Approximate values from a learned model for known or invented materials:

When rhombohedral CsCdSbSe₃ in R3m, #160 is calculated with ML-r2SCAN+rVV10 shifted to the HSE06 gap, the c-axis refractive index at 589 nm is 2.97.

When hexagonal La₂Ti₄O₁₁ in P6₃/m, #176 is calculated with ML-r2SCAN shifted to the HSE06 gap, the c-axis refractive index at 589 nm is 2.18.

We ran ML-r2SCAN+rVV10 shifted to the HSE06 gap on monoclinic CsAgScCl₆ in C2, #5 and found that its c-axis refractive index at 589 nm is 1.83.

When orthorhombic K₂YCl₅ in Pnma, #62 is calculated with ML-r2SCAN+rVV10 shifted to the HSE06 gap, the c-axis refractive index at 589 nm is 1.72.

We ran ML-r2SCAN+U shifted to the HSE06 gap on orthorhombic Ba₄Mn₃O₇(BO₃) in Amm2, #38 and found that its c-axis refractive index at 589 nm is 2.14.

When rhombohedral Ra₂YTeO₆ in R-3m, #166 is calculated with ML-r2SCAN+U shifted to the HSE06 gap, the c-axis refractive index at 589 nm is 2.09.

We ran ML-r2SCAN shifted to the HSE06 gap + spin-orbit coupling on trigonal Sn₃P₂Se₈ in P-3m1, #164 and found that its c-axis refractive index at 589 nm is 3.83.

When tetragonal AgInSiTe₄ in I-4, #82 is calculated with ML-r2SCAN+rVV10 shifted to the HSE06 gap, the c-axis refractive index at 589 nm is 3.67.

When Sr4ZnSn2Se10 in P1 is calculated with ML-r2SCAN+rVV10 shifted to the HSE06 gap, the c-axis refractive index at 589 nm is 2.92.

We ran ML-r2SCAN+rVV10 shifted to the HSE06 gap on tetragonal CuHgCl₂F₂ in P-4m2, #115 and found that its c-axis refractive index at 589 nm is 1.85.

When monoclinic C₆H₅O₄N₃ in P2₁/c, #14 is calculated with ML-r2SCAN shifted to the HSE06 gap, the c-axis refractive index at 589 nm is 1.97.

We ran ML-r2SCAN shifted to the HSE06 gap on tetragonal lanthanum lutetium oxide (LaLuO₃) in I4/mcm, #140 and found that its c-axis refractive index at 589 nm is 2.06.

When monoclinic Pa₂TeO₈ in C2/m, #12 is calculated with ML-r2SCAN shifted to the HSE06 gap, the c-axis refractive index at 589 nm is 2.13.

When tetragonal zirconium nitride bromide (ZrNBr) in P4/nmm, #129 is calculated with ML-r2SCAN shifted to the HSE06 gap, the c-axis refractive index at 589 nm is 2.34.

When monoclinic Na₃Y₈Ta₄MnO₂₄ in Cc, #9 is calculated with ML-r2SCAN+U shifted to the HSE06 gap, the c-axis refractive index at 589 nm is 2.06.

When orthorhombic KMgP₃O₉ in P2₁2₁2₁, #19 is calculated with ML-r2SCAN shifted to the HSE06 gap, the c-axis refractive index at 589 nm is 1.55.

We ran ML-r2SCAN shifted to the HSE06 gap on tetragonal GdAgOTe in P4/nmm, #129 and found that its c-axis refractive index at 589 nm is 3.08.

We ran ML-r2SCAN shifted to the HSE06 gap on tetragonal PdSi₃P₄ in I-42m, #121 and found that its c-axis refractive index at 589 nm is 4.84.

When Na2MoF5 in C2/c is calculated with ML-r2SCAN+U shifted to the HSE06 gap, the c-axis refractive index at 589 nm is 1.46.

When orthorhombic Sr₂YCo₂GaO₇ in Ima2, #46 is calculated with ML-r2SCAN+U shifted to the HSE06 gap, the c-axis refractive index at 589 nm is 2.01.

We ran ML-r2SCAN shifted to the HSE06 gap + spin-orbit coupling on tetragonal ordered Ba₂.₂₅Sr₀.₇₅Sc₂Cl₂O₅ in I4/mmm, #139 and found that its c-axis refractive index at 589 nm is 1.95.

When Os(HPO3)2 in C2/m is calculated with ML-r2SCAN+rVV10 shifted to the HSE06 gap, the c-axis refractive index at 589 nm is 1.79.

When orthorhombic LiAgGeTeS₂ in Imm2, #44 is calculated with ML-r2SCAN+rVV10 shifted to the HSE06 gap, the c-axis refractive index at 589 nm is 2.94.

We ran ML-r2SCAN+U shifted to the HSE06 gap on trigonal Ag₂GeCl₆ in P-3, #147 and found that its c-axis refractive index at 589 nm is 1.99.